- Ga$_3$IrLa$_2$ in Fmmm: ML-r2SCAN maximum plasma energy ħω_p 3.30 eV
- AgRuZr$_4$ in F-43m: ML-r2SCAN CIE 1976 lightness 80.1